# ML estimates (not first-principles results)

Within ML-r2SCAN+rVV10 with HSE06 band edges, the Pm-3m ZrRu(100)/Cmcm CaSO4(010) contact (remark: this method failed a lab check) is found to have a hole barrier of 5.69 eV.